These calculated values have been blurred a little, so none is exact

approximate hybrid DFT (HSE06) gives a complex of antisite As on the Ga sublattice and antisite As on the Ga sublattice in zinc-blende GaAs (space group F-43m, no. 216) (remark: the host may rearrange around As_Ga–As_Ga(0)) a binding energy E_b (energy cost of separating the pair) for neutral pair from neutral constituents of 0.74 eV.
approximate hybrid DFT (HSE06) gives a complex of a Li-on-Zn substitution and an O vacancy in zincite (ZnO) a (+1/-1) thermodynamic transition level above the valence band edge of 2.39 eV.
approximate hybrid DFT (HSE06) predicts that a complex of a C-on-O substitution and a Ti-on-Hf substitution in ordered Hf0.5Zr0.5O2 (space group Pc, no. 7) (ordered alloy phase) has a binding energy E_b (energy cost of separating the pair) for (C(O)-Ti(Hf))^•• formed from C(O)^•• + Ti(Hf)^× of 2.15 eV.
approximate hybrid DFT (HSE06) gives a complex of a Si-on-Zr substitution and F at an interstitial site in monoclinic ZrO2 (space group P21/c, no. 14) (remark: Si_Zr–F_i can rearrange into a lower defect; F_i can rearrange into a lower defect) a binding energy E_b (energy cost of separating the pair) for E_F = E_v + E_g/2 of 1.23 eV.
approximate hybrid DFT (HSE06) gives vacancy-assisted diffusion of substitutional P on N sites in Si3N4 (space group P63/m, no. 176) (β-phase, q=+1) (remark: At the highest saddle the closed shell isn't the lowest electronic state) a migration energy along [0 0 1] of 5.19 eV.
approximate DFT (r2SCAN) predicts that Li(i) diffusion in GeO2 (space group P3121, no. 152) (α-quartz, q=+1) has a migration energy along [0 0 1] of 0.03 eV.
approximate hybrid DFT (HSE06) gives Cr(i) diffusion in Y3Al5O12 (space group Ia-3d, no. 230) (garnet, q=+3, unpaired electrons: 3) a 3D migration barrier of 1.62 eV.
approximate hybrid DFT (HSE06) gives a complex of a Cl-on-S substitution and a W vacancy in tungstenite (WS2) (space group P63/mmc, no. 194) a binding energy E_b (energy cost of separating the pair) for (Cl(S)-V(W))′ formed from Cl(S)^• + V(W)′′ of 2.41 eV.